{"formula": "CaPrCrO4", "sg": "Cmc21", "case": "(110) surface", "xc": "an ML model of the study of adsorption in HSE06+D4 (starting from r²SCAN+rVV10's structures)", "hydrogen adsorption energy E_ads at the HSE06-D4 level [eV]": -0.31}
{"formula": "Fe3BPd3C2 (0 0 1) surface", "sg": "Pmmn, #59", "xc": "ML-RPBE", "RPBE adsorption energy of O [eV]": 0.90}
{"formula": "Mo2Ni (2 1 1) surface", "sg": "I4/mcm, #140", "xc": "ML-RPBE", "RPBE adsorption energy of H [eV]": -0.73}
{"formula": "Ni3Ir2Zn (0 0 1) surface", "sg": "P-1, #2", "xc": "an ML model of the study of adsorption in HSE06 (starting from r²SCAN's structures)", "energy of hydrogen adsorption with the Heyd–Scuseria–Ernzerhof (HSE06) functional [eV]": -0.60}
{"formula": "BaLaNiS3 (0 1 0) surface", "sg": "Cmcm, #63", "xc": "an ML model of the study of adsorption in HSE06 (starting from r²SCAN's structures)", "E_ads of CO (HSE06) [eV]": -0.52}
{"formula": "BeCa5O6", "sg": "C2/m", "case": "(131) surface", "xc": "an ML model of the study of adsorption in HSE06+D4 (starting from r²SCAN's structures)", "fluorine adsorption energy E_ads at the HSE06-D4 level [eV]": 0.46}
{"formula": "Co5W4 (1 1 2) surface", "sg": "I4/mmm, #139", "xc": "ML-RPBE", "energy of adsorption of CO (GGA-RPBE) [eV]": -1.99}
{"formula": "Zr5W3O19", "sg": "P-1", "case": "(100) surface", "xc": "ML-RPBE", "RPBE adsorption energy of H [eV]": 0.09}